{"formula": "VTi₂Li₂N₅", "sg": "Ama2", "case": "neutral nitrogen-site vacancy, at the N-rich extreme", "xc": "ML-r2SCANh", "energy of formation [eV]": 1.74}